Estimates, from a fitted model

compound | ML-estimated bandgap [electron volts]
Li₁.₉Cu₀.₁ZnSnS₄, 2.47
ZnAl₁.₀₁Ga₀.₉₉O₄, 5.51
Cu₂.₇₄Zn₀.₂₆SbS₄, 1.08
K₂MgO₂, 4.31
Gd₃Mo(BrO₂)₃, 2.82
NaZnN, 1.43
NaTi₂O₃, 0.60
EuFe₃Pt₃O₁₂, 1.16